{"formula": "InHf2GeTe2", "sg": "P-4m2, no. 115", "xc": "ML-r²SCAN+rVV10", "formation enthalpy [eV atom⁻¹]": -0.65}
{"formula": "K6Na4Zn10Cd5S20", "sg": "Cmc21, no. 36", "xc": "ML-DFT-r2SCAN", "formation enthalpy [eV atom⁻¹]": -1.09}
{"formula": "Na2PbF6", "sg": "P-31m, no. 162", "xc": "ML-PBE0", "formation enthalpy [eV atom⁻¹]": -2.42}
{"formula": "ZnPt3P", "sg": "P4/nmm, no. 129", "xc": "ML-DFT-r2SCAN", "formation enthalpy [eV atom⁻¹]": -0.46}